Estimates, from a fitted model

ML-estimated band gap [eV]:
Rb0.5K0.5FeBr4 = 2.1
Te0.87Sc0.13O2 = 3.9
Tl2NbCuSe4 = 1.6
Te0.39Se0.61 = 1.1
Zn10Sb6Pd3Se2S20 = 1.6
Sr4PtZr2.5Ca0.5O12 = 2.9
BaYInSe4 = 2.3
RbBiTe2 = 0.58
CuRbSi (No. 129) = 1.3
Al0.4In0.6Sb = 0.9
La2ReNiS6 = 0.49
CuGa0.6Cr0.4O2 = 2.9
SnCdSiSe4 = 1.9
Al5Tl3ZnTe10 = 1.7
BaCu2SiS4 = 3.2
La4GeTe7 = 0.76